Surrogate-model predictions

When N on C's site next to Pd on Si's site in 3C-SiC (space group F-43m) is calculated with ML-predicted HSE (remark: shallow levels aren't counted), the (+1/0) thermodynamic transition level above the valence band edge is 0.29 eV.
When the Mn–Mn complex (Mn_Hf–Mn_Hf) in m-hafnium oxide is calculated with ML-HSE, the E_bind (positive if bound) for neutral pair from neutral constituents is 0.45 eV.
We ran ML-predicted HSE on Sb on Al's site next to Se on O's site in α-Al2O3 (space group R-3c) and found that its E_bind (positive if bound) for (Sb_Al-Se_O)[+2] from Sb_Al[+2] + Se_O[0] is 0.57 eV.
We ran surrogate HSE on Fe on In's site next to S on O's site in bixbyite In2O3 (space group Ia-3) and found that its E_bind (positive if bound) for neutral pair from neutral constituents is 0.37 eV.
We ran estimated HSE on the Li–Si complex (Liᵢ–Si_C) in cubic diamond (carbon) and found that its E_bind (positive if bound) for neutral pair from neutral constituents is 0.49 eV.
When As on Zr's site next to Ga on Hf's site in HfZrO4 (space group Pc) (an ordered alloy) is calculated with ML-HSE, the E_bind (positive if bound) for Fermi level in the middle of the gap is 0.52 eV.
We ran estimated HSE on the N–Hf complex (Nᵢ–Hf_Mo) in 2H-molybdenum disulfide (space group P6₃/mmc) and found that its E_bind (positive if bound) for (Hf_Mo-Nᵢ)[0] from Hf_Mo[−1] + Nᵢ[+1] is 1.12 eV.
We ran surrogate r²SCAN on Crᵢ diffusion in tetragonal zirconia (space group P4₂/nmc) (tetragonal, charge state +3) and found that its migration barrier is 2.35 eV.
When Sb on Ge's site next to interstitial Cl in diamond-cubic Ge (space group Fd-3m) is calculated with surrogate HSE (remark: shallow levels aren't counted), the (+1/0) thermodynamic transition level above the valence band edge is 0.41 eV.
We ran ML-estimated HSE on the Si–Lu complex (Si_In–Lu_In) in indium phosphide and found that its E_bind (positive if bound) for (Lu_In-Si_In)[+1] from Lu_In[0] + Si_In[+1] is 0.04 eV.
When Be on Si's site next to interstitial K in alpha-quartz SiO2 (space group P3221) is calculated with ML-predicted HSE (remark: shallow levels aren't counted), the (0/−1) thermodynamic transition level above the valence band edge is 2.08 eV.
When Crᵢ diffusion in gallium nitride (charge state +2) is calculated with ML-r²SCAN, the migration barrier is 1.47 eV.
When interstitial vanadium diffusion in monoclinic IGZO (space group P2/m) (ordered crystalline, charge state +1) is calculated with surrogate HSE, the migration barrier is 1 eV.
When Ni migration by the interstitial mechanism in Ga2O3 (space group C2/m) (β-phase, charge 0) is calculated with surrogate r²SCAN, the migration barrier is 0.37 eV.
When Taᵢ diffusion in orthorhombic yttrium fluoride (space group Pnma) (orthorhombic, charge state +3) is calculated with surrogate HSE, the migration barrier is 1.94 eV.
When the Zn–Ta complex (Zn_Al–Ta_La) in rhombohedral lanthanum aluminate is calculated with surrogate HSE, the E_bind (positive if bound) for (Ta_La-Zn_Al)[+3] from Ta_La[+2] + Zn_Al[+1] is 0.18 eV.
When vanadium migration by the interstitial mechanism in BeO (space group P63mc) (wurtzite, charge +2) is calculated with ML-estimated HSE, the migration barrier is 1.97 eV.
When the Zr–C complex (Zr_B–C_B) in h-boron nitride is calculated with estimated HSE, the E_bind (positive if bound) for (C_B-Zr_B)[−1] from C_B[0] + Zr_B[−1] is 1.15 eV.
When Zr migration by the vacancy mechanism in TaC (space group Fm-3m) (rock-salt, on Ta's site, paired with a vacancy of Ta) is calculated with ML-predicted r²SCAN, the migration barrier is 5.11 eV.
When the C–vacancy complex (Cᵢ–V_O) in argutite (germanium dioxide) is calculated with ML-HSE, the E_bind (positive if bound) for neutral pair from neutral constituents is 2.13 eV.
We ran ML-r²SCAN on Tiᵢ diffusion in gallium antimonide (charge state +2) and found that its migration barrier is 1.26 eV.
We ran ML-HSE on Cd on Zr's site next to a vacancy of Si in ZrSiO4 (space group I41/amd) and found that its E_bind (positive if bound) for (Cd_Zr-V_Si)[+1] from Cd_Zr[+1] + V_Si[0] is 1.31 eV.
We ran ML-estimated HSE on the vacancy–Fe complex (V_Ti–Fe_Ti) in rutile titanium dioxide (space group P4₂/mnm) and found that its E_bind (positive if bound) for (Fe_Ti-V_Ti)[−5] from Fe_Ti[−1] + V_Ti[−4] is -0.25 eV.
We ran estimated HSE on the Ta–Br complex (Ta_La–Br_O) in hexagonal lanthanum oxide (space group P3̄m1) and found that its E_bind (positive if bound) for (Br_O-Ta_La)[−2] from Br_O[−1] + Ta_La[−1] is 1.11 eV.
We ran estimated HSE on Sc on Al's site next to Sn on Al's site in wurtzite AlN (space group P63mc) and found that its E_bind (positive if bound) for (Sc_Al-Sn_Al)[+1] from Sc_Al[0] + Sn_Al[+1] is -0.02 eV.
When the Cu–F complex (Cuᵢ–F_Ge) in zinc-blende GeSi (alloy in an ordered configuration) is calculated with estimated HSE, the E_bind (positive if bound) for Fermi level in the middle of the gap is 1.14 eV.
When C on Si's site next to C on Si's site in β-Si3N4 (space group P63/m) is calculated with estimated HSE (remark: shallow levels aren't counted), the (−2/−4) thermodynamic transition level above the valence band edge is 4.86 eV.
We ran ML-predicted HSE on the Zn–I complex (Zn_Mg–I_O) in magnesium oxide and found that its E_bind (positive if bound) for (I_O-Zn_Mg)[+2] from I_O[+1] + Zn_Mg[+1] is 0.57 eV.
We ran estimated r²SCAN on vacancy-mediated Na diffusion on the Ta sublattice in cubic tantalum (space group Im3̄m) (bcc) and found that its migration barrier is 1.12 eV.
We ran ML-estimated HSE on the Ti–Be complex (Ti_Ga–Be_Ga) in gallium phosphide and found that its E_bind (positive if bound) for neutral pair from neutral constituents is 1.37 eV.
We ran surrogate HSE on the O–I complex (O_As–I_As) in gallium arsenide and found that its E_bind (positive if bound) for Fermi level in the middle of the gap is 0.57 eV.
When the Ni–Ta complex (Niᵢ–Ta_Sc) in C-type scandium oxide is calculated with estimated HSE (remark: shallow levels aren't counted), the (+1/0) thermodynamic transition level below the conduction band edge is 1.13 eV.